Estimates, from a fitted model

# ML-estimated band gap [eV]
LaSI 3.53
HgGaAlS4 3.07
BCuPO 1.46
BaAl3GaSe7 3.18
Sr6Ti2TeSeO16 3.48
Ba0.4Sr0.6Y2Ti3O10 3.40
LiGa(SiSe3)2 2.88
Ba0.98Hg0.02Se 3.43
K2Eu2Ti3O10 2.87
Ca2FeSbO6 2.28
CuInGeTe4 0.75
Na2CdSi2S6 3.26
Ba2ZnO2Br2 3.81
Sr2CuSe0.89W0.11O6 2.63
Ba0.75Mg0.25O 4.45
CaMgC1.88Ru0.12O6 3.25
Gd3SO6F3 6.30
CsCdBiO3 2.69
Ga3Cl8 5.63
CsPbI2.6Br0.4 1.90
Rb2ZrCl4I2 2.87
Ba4In0.97Al0.03AgSe6 2.32
K1.8Cs0.2Ga3CuSe6 1.78
YZnAsSe 1.45
MnB2Te4 1.46
NaIn0.5Al0.5SSe 2.99
Fm-3m Rb2GeCl6 3.93
In2S2.94Se0.06 2.17
Hf0.1Ti0.9Se2 0.08
AuIn4.6Sb0.4S8 1.67
Pnma LaTi0.2Sc0.8O3 4.38
Pbcn Er2W3O12 4.21